{"compound": "BiTa5O14", "space_group": "C2", "method": "ML-r2SCAN", "energy of formation [eV per atom]": -2.88}